Estimates, from a fitted model

Columns: ML-estimated band gap [eV]; ML-estimated formation energy [eV/at.]; ML-estimated thermal conductivity κ [W m⁻¹ K⁻¹]; ML-estimated bulk modulus [GPa]; ML-estimated Young's modulus [GPa]
Ru0.75Co0.25Se1.92 = 0.54, -0.51, 4.2, 140, 182
Na2CdBr4 = 4.33, -1.53, 0.78, 19, 21.4
CsSb0.95Y0.05Te2 = 0.56, -0.63, 0.48, 18, 26.5
LiGa(SiSe3)2 = 2.88, -0.79, 1.3, 33, 43.0
Cs2VLiSe4 = 1.67, -1.18, 0.71, 16, 17.4
RbGaSnTe4 = 1.18, -0.56, 0.75, 15, 23.3
KBr0.01Cl0.99 = 8.33, -2.27, 5.4, 18, 23.0
Y0.22La0.78ZnAsO = 1.47, -2.01, 2.5, 80, 104